Estimates from a network trained on simulations for known or invented materials:

When a PbTiO3/AgNbO3 heterostructure, strained to BaTiO3 (001) is calculated with an ML model of a dielectric-dependent hybrid+SOC (remark: this method failed a lab check), the hole barrier from the first layer into the second is 0.29 eV.
We ran an ML model of a dielectric-dependent hybrid+SOC on YGa0.75Sc0.25O3/LaAl0.75Ga0.25O3 on YGa0.75Sc0.25O3(001) (remark: this method failed a lab check) and found that its hole barrier from the first layer into the second is -0.16 eV.